Surrogate-model predictions

LaRu2(110) grown on Hf5Te4(110) / ML-r2SCAN+rVV10 / work of separation W_sep 2.62 J/m2
CoSn2(101) grown on CoPt(100) / ML-r2SCAN+rVV10 / work of separation W_sep 3.02 J/m2
Al(110) grown on LuPd(110) / ML-r2SCAN+rVV10 / work of separation W_sep 2.45 J/m2
tetragonal BaTiO3(210) grown on monoclinic Ga2O3(100) / ML-r2SCAN+rVV10 / work of separation W_sep 0.91 J/m2
MoP(10-11) grown on CoPt(101) / ML-r2SCAN+rVV10 / work of separation W_sep 3.62 J/m2
Th(111) grown on monoclinic ZrO2(110) / ML-r2SCAN+rVV10 (remark: this method failed a lab check: work of separation) / work of separation W_sep 1.66 J/m2
PtAl(100) grown on RbLaO2(10-14) / ML-r2SCAN+rVV10 (remark: this method failed a lab check: work of separation) / work of separation W_sep 1.04 J/m2
CaAg(010) grown on ScPdSb(110) / ML-r2SCAN+rVV10 (remark: this method failed a lab check: work of separation) / work of separation W_sep 1.66 J/m2
TiW(111) [bcc (111)] grown on AuZn(111) / ML-r2SCAN+rVV10 / work of separation W_sep 4.27 J/m2
Zr5Te4(100) grown on Cu2SnTe3(121) / ML-r2SCAN+rVV10 / work of separation W_sep 0.91 J/m2
Hf5Si3(0001) grown on Ag2BaGeS4(100) / ML-r2SCAN+rVV10 (remark: this method failed a lab check: work of separation) / work of separation W_sep 2.4 J/m2
P63/mcm Hf5Ge3(10-10) on Fm-3m NbN(100) / ML-r2SCAN+rVV10 / work of separation W_sep 3.36 J/m2